Task: estimate the ML-r2SCAN+rVV10 result for Na(110) on B-ended TaB2(0001) (aluminium diboride structure) (remark: this method failed a lab check).
Answer: work of interfacial separation per unit area 1.92 J m-2

Task: estimate the ML-r2SCAN+rVV10 result for Bi(0001) on Hf-ended SrHfO3(101) (orthorhombic perovskite structure) (remark: this method failed a lab check).
Answer: work of interfacial separation per unit area 0.45 J m-2

Task: estimate the ML-r2SCAN+rVV10 result for Rh (111) on top of Nb-terminated NbB2 (0001) (remark: this method failed a lab check).
Answer: work of interfacial separation per unit area 6.16 J m-2

Task: estimate the ML-r2SCAN+rVV10 result for Al (001) on top of LiF (110) (remark: this method failed a lab check).
Answer: work of interfacial separation per unit area 0.41 J m-2

Task: estimate the ML-r2SCAN+rVV10 result for Ni (001) on top of Y2Si2O7 (111) (remark: this method failed a lab check).
Answer: work of interfacial separation per unit area 1.26 J m-2

Task: estimate the ML-r2SCAN+rVV10 result for Nb (110) on top of MoO2 (100) (remark: this method failed a lab check).
Answer: work of interfacial separation per unit area 3.04 J m-2

Task: estimate the ML-r2SCAN+rVV10 result for Rh (001) on top of ScPO4 (100) (remark: this method failed a lab check).
Answer: work of interfacial separation per unit area 0.96 J m-2

Task: estimate the ML-r2SCAN+rVV10 result for Bi (0001) on top of Hf-terminated SrHfO3 (010) (remark: this method failed a lab check).
Answer: work of interfacial separation per unit area 0.45 J m-2

Task: estimate the ML-r2SCAN+rVV10 result for Sr(111) on NbSi2(11−21) (C40 structure) (remark: this method failed a lab check).
Answer: work of interfacial separation per unit area 1.81 J m-2

Q: What does ML-r2SCAN+rVV10 give for Sn (100) on top of PtCoO2 (01−12) (remark: this method failed a lab check)?
A: The work of interfacial separation per unit area is 1.55 J m-2.

Q: What does ML-r2SCAN+rVV10 give for Cr (110) on top of ScN (001) (remark: this method failed a lab check)?
A: The work of interfacial separation per unit area is 1.93 J m-2.

Q: What does ML-r2SCAN+rVV10 give for Mo(110) on Al-ended Ti2AlC(0001) (211 MAX structure) (remark: this method failed a lab check)?
A: The work of interfacial separation per unit area is 4.26 J m-2.

Task: estimate the ML-r2SCAN+rVV10 result for Cu (111) on top of Si-terminated RuSi (111) (remark: this method failed a lab check).
Answer: work of interfacial separation per unit area 2.96 J m-2

Task: estimate the ML-r2SCAN+rVV10 result for TiAl(101) on MgTiO3(10−14) (ilmenite structure) (remark: this method failed a lab check).
Answer: work of interfacial separation per unit area 1.66 J m-2

Q: What does ML-r2SCAN+rVV10 give for Pd (001) on top of TaB (111) (remark: this method failed a lab check)?
A: The work of interfacial separation per unit area is 4.75 J m-2.

Task: estimate the ML-r2SCAN+rVV10 result for Pt (001) on top of YAlO3 (100) (remark: this method failed a lab check).
Answer: work of interfacial separation per unit area 1.57 J m-2

Q: What does ML-r2SCAN+rVV10 give for Sb(0001) on Ti-ended CaTiO3(010) (orthorhombic perovskite structure) (remark: this method failed a lab check)?
A: The work of interfacial separation per unit area is 0.41 J m-2.

Q: What does ML-r2SCAN+rVV10 give for TiN(001) on HfSi(210) (FeB structure) (remark: this method failed a lab check)?
A: The work of interfacial separation per unit area is 1.73 J m-2.

Task: estimate the ML-r2SCAN+rVV10 result for Al3Sc(111) on WO3(001) (monoclinic tungsten trioxide structure) (remark: this method failed a lab check).
Answer: work of interfacial separation per unit area 1.68 J m-2

Q: What does ML-r2SCAN+rVV10 give for TiN(001) on PdCoO2(01−11) (delafossite structure) (remark: this method failed a lab check)?
A: The work of interfacial separation per unit area is 2.42 J m-2.

Task: estimate the ML-r2SCAN+rVV10 result for Re (0001) on top of WB (112) (remark: this method failed a lab check).
Answer: work of interfacial separation per unit area 5.07 J m-2

Q: What does ML-r2SCAN+rVV10 give for Al (111) on top of YSi (010) (remark: this method failed a lab check)?
A: The work of interfacial separation per unit area is 1.81 J m-2.

Q: What does ML-r2SCAN+rVV10 give for Pd (111) on top of KCl (110) (remark: this method failed a lab check)?
A: The work of interfacial separation per unit area is 0.61 J m-2.

Task: estimate the ML-r2SCAN+rVV10 result for CuAu (101) on top of LiGaO2 (100) (remark: this method failed a lab check).
Answer: work of interfacial separation per unit area 1.48 J m-2